{"formula": "tetragonal SeO2", "sg": "P41212", "case": "(104)-oriented surface", "xc": "ML-r2SCAN+rVV10", "ionization potential [eV]": 7.1}
{"formula": "hexagonal BiP", "sg": "P6122", "case": "(10-12)-oriented surface", "xc": "ML-r2SCAN", "ionization potential [eV]": 4.5}
{"formula": "monoclinic BiSr2SbO6", "sg": "P21/c", "case": "(001)-oriented surface", "xc": "ML-r2SCAN", "ionization potential [eV]": 4.2}
{"formula": "orthorhombic In2O3", "sg": "Imm2", "case": "(100)-oriented surface", "xc": "ML-r2SCAN", "ionization potential [eV]": 6.4}
{"formula": "CdBe3Te4", "sg": "I-42m", "case": "(001) surface", "xc": "ML-r2SCAN", "ionization potential [eV]": 5.4}
{"formula": "orthorhombic KOCl", "sg": "Pnnm", "case": "(010)-oriented surface", "xc": "ML-r2SCAN+rVV10", "ionization potential [eV]": 5.6}
{"formula": "hexagonal LiTlTe", "sg": "P63/mmc", "case": "(10-12)-oriented surface", "xc": "ML-r2SCAN", "ionization potential [eV]": 4.5}
{"formula": "orthorhombic SnZnSe3", "sg": "P2221", "case": "(130)-oriented surface", "xc": "ML-r2SCAN+rVV10", "ionization potential [eV]": 5.9}
{"formula": "cubic SnSi26C27", "sg": "F-43m", "case": "(110)-oriented surface", "xc": "ML-r2SCAN", "ionization potential [eV]": 5.6}
{"formula": "orthorhombic ZnSiAs2", "sg": "Pna21", "case": "(210)-oriented surface", "xc": "ML-r2SCAN", "ionization potential [eV]": 5.3}
{"formula": "tetragonal Si2BiP", "sg": "I-42d", "case": "(110)-oriented surface", "xc": "ML-r2SCAN+rVV10", "ionization potential [eV]": 4.7}
{"formula": "monoclinic TaScO4", "sg": "P2/c", "case": "(010)-oriented surface", "xc": "ML-r2SCAN", "ionization potential [eV]": 7.4}
{"formula": "orthorhombic InS", "sg": "Pnnm", "case": "(110)-oriented surface", "xc": "ML-r2SCAN+rVV10", "ionization potential [eV]": 5.9}
{"formula": "RbK2PO4", "sg": "P21/m", "case": "(11-2) surface", "xc": "ML-r2SCAN", "ionization potential [eV]": 4.1}
{"formula": "BaGa2O(LaO3)2", "sg": "P63/m", "case": "(0001) surface", "xc": "ML-r2SCAN+rVV10", "ionization potential [eV]": 4.8}
{"formula": "LiVO2F2", "sg": "P21", "case": "(001) surface", "xc": "ML-r2SCAN+rVV10", "ionization potential [eV]": 8.5}